Estimates from a network trained on simulations for materials that may not exist (not simulated directly)

crystal	space group	case	theory	remark	result
La₁₂RhSn₆	R3̄, #148	-	ML-r2SCAN+rVV10	-	bulk modulus K 45.1 GPa
CaGe(BF₄)Cl₃	R3̄, #148	-	ML-r2SCAN+rVV10	-	electron band mass 1.39 m_0
a-TiAlHfZrOx (Ti:Al:Hf:Zr = 45:32:12:11)	-	-	ML-r2SCAN+rVV10	a learned potential made the glass	mass density ρm 4.72 g/cc
a-BGaZrSiOx (B:Ga:Zr:Si = 70:19:6:5)	-	-	ML-r2SCAN+rVV10	a learned potential made the glass	modulus of elasticity in tension 44.2 GPa
LaLiO₂	R3̄m, #166	-	ML-r²SCAN	-	electron band mass 0.95 m_0
(210)-oriented TiSnCo₂ surface	Fm3̄m, #225	-	ML-r²SCAN	-	work function φ 4.02 eV
amorphous Si67B14P11N8 oxide	-	-	ML-r2SCAN+rVV10	a learned potential made the glass	energy of formation ΔEf -2.75 eV atom⁻¹
Ca₅Al₆V₄O₂₄	I4₁22, #98	-	ML-HSE06	-	high-frequency dielectric constant 3.31
Mg₂ZrO₄	P4₃22, #95	H interstitial	ML-DD-RSH-CAM	further charges may be stable	(0/−) CTL above the VBM 6.08 eV
Rb₄La₃YS₈	R3̄m, #166	-	ML-r2SCAN and r2SCAN+rVV10	-	static εr 11.6
Mg2TiO4	C2/m	-	ML-r²SCAN	-	high-frequency dielectric constant 3.78
P63/mmc NbSe2(0001) on P42/mnm TiO2(110)	-	-	ML-r2SCAN+rVV10 with HSE06 band edges	this method failed a lab check	electron injection barrier 1.10 eV
Pm-3m Ti3InN(100) on F-43m ZnSe(110)	-	-	ML-r2SCAN+rVV10	this method failed a lab check	work of separation per unit area 1.54 J/m^2
CaSnO₃/PbHfₓTi₁₋ₓO₃ (x = 0.5) heterojunction, coherently strained to (001)-oriented Ba₀.₅Pb₀.₅TiO₃	-	-	an ML model of a dielectric-dependent hybrid + spin-orbit coupling	this method failed a lab check	band offset CBM(PbHf₀.₅Ti₀.₅O₃) − CBM(CaSnO₃) -0.04 eV
amorphous Si72Na15Zr13 oxide	-	-	ML-r2SCAN+rVV10	a learned potential made the glass	mass density ρm 2.63 g/cc
TlGeSbO₆	P312, #149	-	ML-r2SCANh	-	high-frequency dielectric constant 4.39
Ra2Gd(BiO3)2Br	P21/m	-	ML-HSE06	-	predicted electronic band gap 3.52 eV
CdAl2O4	P21/m	Al on Cd's site	ML-r2SCAN with HSE06 band edges	further charges may be stable	(+/0) CTL above the VBM 3.97 eV
CoGa(LaO3)2	R-3	(0001) surface	ML-r²SCAN	-	energy of adsorption of CO (r²SCAN meta-GGA) -1.00 eV
KAgTe	Pnma, #62	neutral Ag vacancy, Ag-rich	ML-r2SCAN+rVV10	-	E_f 0.25 eV
MnCr₂SbO₈	Cmmm, #65	-	ML-r2SCAN+U	-	E_f -1.94 eV atom⁻¹
amorphous Nb0.9Mg0.1O2.35 on 4H-SiC	-	-	ML-r2SCAN with hybrid band edges	a learned potential made the glass; this method failed a lab check	ΔEc (Nb₀.₉Mg₀.₁O₂.₃₅ minus 4H-SiC) -0.17 eV
VAlO₄	I4₁/amd, #141	-	ML-HSE06, on the structure from r2SCAN	-	ε∞ (HSE06) 4.04
a-Ge-Al-O-N (cation ratio Ge:Al = 76:24, N/(N+O) = 0.07)	-	-	an ML model of a learned potential	-	ρ_mass 3.32 g/cc
TiOSe	P21/c	-	ML-HSE06	-	high-frequency dielectric constant 10.6
(110)-oriented CuBe₂InTe₄ surface	Pmn2₁, #31	-	ML-r2SCAN+rVV10	-	ionisation energy 5.12 eV
a-SiTaOx (Si:Ta = 51:49)	-	-	an ML model of a learned potential	-	ρ_mass 4.46 g/cc
Y6MnAs2	P-62m	-	ML-r2SCAN+rVV10	-	E_f -0.76 eV atom⁻¹
(100)-oriented ZnSeO₄ surface	P4/m, #83	-	ML-r²SCAN	-	ionisation energy 8.40 eV
(010)-oriented Tb₆ThSe₈ surface	Cmmm, #65	-	ML-r²SCAN	-	work function φ 2.73 eV
Ba₃Sr₃Zn₃As₇P₃	P1̄, #2	-	ML-r2SCAN+rVV10	-	E_f -1.01 eV atom⁻¹
PtZnIn4	P4/mmm	(111) surface	ML-r²SCAN	-	work function φ 4.12 eV